Compound & Space group & System & Method & Result \\
\hline
trigonal AlCd$_{2}$MnO$_{5}$ & #156 & neutral Al vacancy (VAl), μ_Al at the Al-rich limit & ML-r2SCAN+U & E$_{f}$ 9.08 eV \\
rhombohedral As$_{2}$PtY$_{2}$(11$\bar{2}$6) surface & #166 & - & ML-RPBE & E$_{ads}$(Cl) from RPBE -1.96 eV \\
orthorhombic TeThW & #31 & - & ML-DFT-r2SCAN & enthalpy of formation -0.50 eV/atom \\
amorphous Sb20As19Ge11S38Te12 & - & - & an ML model of a learned potential & mass density (ρ) 4.21 g/cc \\